Estimates for ideal, clean interfaces

crystal, method, remark, separation work [J m-2]
Y (0001)/ZrC (110) (rock salt type), ML-estimated r²SCAN+rVV10, "this method has passed no lab check, and failed one on pairs that react", 3.88
Zr (0001)/LaAlO3 (10−10) (rhombohedral perovskite type), ML-estimated r²SCAN+rVV10, this method failed a lab check: a work of adhesion's change between two substrates, 2.47